Rb2Nb3O5I7 (C2/c) was studied in ML-r2SCAN+rVV10, where its estimated least direct gap equals 1.18 eV.